Surrogate-model predictions

When Cl substituting for O complexed with a Na interstitial defect in θ-aluminium oxide [No. 12] is calculated with ML-predicted HSE (remark: shallow levels aren't counted), the ε(+2/0) − E_v is 5.48 eV.

We ran estimated HSE on F substituting for O complexed with La substituting for Hf in monoclinic hafnium dioxide [No. 14] (remark: shallow levels aren't counted) and found that its ε(+2/+1) − E_v is 0.2 eV.

We ran ML-estimated HSE on Ag on C's site next to interstitial O in 4H-SiC [P63mc] (remark: shallow levels aren't counted) and found that its ε(+3/+2) − E_v is 0 eV.

When Ba substituting for Ga complexed with a N self-interstitial in α-gallium(III) nitride is calculated with ML-estimated HSE (remark: shallow levels aren't counted), the acceptor ionization energy (0/−1) is 2.51 eV.